crystal; space group; case; method; remark; result
Al0.8125In0.1875Sb/InP0.1875As0.8125 interface on a (001) InAs substrate; -; -; ML-HSE06 + spin-orbit coupling; this method failed a lab check; CBO (second layer − the first layer) -1.26 eV
tin disulfide monolayer/thallium(0001) interface; -; -; ML-r2SCAN+rVV10; -; unrelaxed interfacial cleavage energy 0.61 J m-2
Fm-3m Pd(111) on P63mc AlN(10-10); -; -; ML-r2SCAN+rVV10 with HSE06 band edges; this method failed a lab check; Schottky barrier to the conduction band 3.50 eV
Ba2ZrO4; No. 55; Ba diffusion via vacancies, ion charge: 2, path: the easiest; ML-r2SCAN on a learned potential's paths; -; migration barrier 0.58 eV
amorphous Hf73Ni15Al12 oxide; -; -; ML-r2SCAN+rVV10; a learned potential made the glass; energy of formation -3.49 eV/atom
ZnScInS4; Imma; at 300 K; ML-r2SCAN; -; lattice thermal conductivity κ_pure of isotopically pure material 5.9 W m-1 K-1
Ga0.125In0.875As/Al0.25Ga0.75As0.1875Sb0.8125 interface on a (110) GaP0.3125Sb0.6875 substrate; -; -; ML-HSE06 + spin-orbit coupling; this method failed a lab check; VBO (first layer − the second layer) -0.47 eV
zirconium trisulfide monolayer/Ti2CCl2 interface; -; -; ML-r2SCAN+rVV10; -; unrelaxed interfacial cleavage energy 0.28 J m-2
Rb3Sc6Fe10Cu6Sb17; No. 38; -; ML-r2SCAN; -; elastic shear modulus 24.8 GPa
amorphous Se-As-Ge (27 at.% As and 18 at.% Ge, balance Se); -; -; an ML model of a learned potential; -; ρ 4.15 g cm⁻³
Nd3Ni4P6Pt2 (001); No. 123; -; ML-RPBE; -; RPBE adsorption energy of O -0.86 eV
W3Sb; Pm-3n; (110) surface; ML-r2SCAN; -; surface energy per unit area 1.73 J m-2
amorphous Bi-doped Al2O3 (17 cation % Bi); -; -; ML-r2SCAN+rVV10; a learned potential made the glass; modulus of elasticity in tension 127 GPa
Si3Ni5 (001); No. 12; -; an ML model of the study of adsorption in HSE06 (starting from r2SCAN's structures); -; E_ads(N) from HSE06 0.17 eV
Cd(0001) on BaO-ended BaSnO3(001) (cubic perovskite structure); -; -; ML-r2SCAN+rVV10; this method failed a lab check; work of separation W_sep 0.59 J m-2
Cu3SbSe4 (010); No. 31; -; ML-r2SCAN+rVV10; -; E_vac − EF 5.16 eV
ZrTiZnN; Cmcm; -; ML-r2SCAN; -; ΔEf -1.20 eV/atom
amorphous Ta76Mg24 oxide; -; -; ML-r2SCAN+rVV10; a learned potential made the glass; energy of formation -3.04 eV/atom
LaAs; I41md; As and La on each other's sites, charge: 0; ML-r2SCAN; -; formation energy of a close antisite pair 7.14 eV
Dy(SO3)Cl; Pnma; neutral Dy vacancy, Dy-rich; ML-r2SCAN; -; formation energy 14.91 eV
MgZn2Se3 (100); No. 36; -; ML-r2SCAN+rVV10; -; ionisation energy 6.41 eV
Ba5Ga8Zn4O21; I4/m; -; ML-r2SCAN; without LO-TO splitting; highest optical phonon frequency at Γ 743 cm^-1
EuTiSbO6; No. 39; -; ML-r2SCAN; -; static dielectric constant 20.3
CuCoP2O7; No. 1; -; ML-r2SCAN+U; without LO-TO splitting; highest optical phonon frequency at Γ 1166 cm^-1
β-AlGaO3/β-Ga2O3 interface on a (010) β-Al0.5In0.5GaO3 substrate; -; -; an ML model of a dielectric-dependent hybrid + spin-orbit coupling; this method failed a lab check; CBO (second layer − the first layer) -1.00 eV
ThOs2Ni3 (010); No. 65; -; ML-r2SCAN; -; r²SCAN adsorption energy of CO -2.41 eV
Zn5Mn4O9; Cmc21; (010) surface; ML-r2SCAN+D3; -; ionisation energy 4.63 eV
amorphous Te-Ge-O (cation ratio Te:Ge = 75:25); -; -; ML-r2SCAN+rVV10; a learned potential made the glass; ρ 5.30 g cm⁻³
Li2Sm3GaO7; P-1; -; an ML model of an optimally tuned hybrid; 4f levels left out; estimated VBM–CBM gap 6.24 eV
ZrAu2 (0001); No. 164; -; ML-r2SCAN+rVV10; -; surface energy per unit area 1.38 J m-2
film of Ti3AlC(100) on CsCuO(110); -; -; ML-r2SCAN+rVV10 with HSE06 band edges; this method failed a lab check; Schottky barrier to the conduction band 1.26 eV
amorphous Si-H-Fe (19 at.% H and 5 at.% Fe, balance Si, mass density 2.339 g cm⁻³); -; -; ML-r2SCAN+rVV10; a learned potential made the glass; modulus of elasticity in tension 109 GPa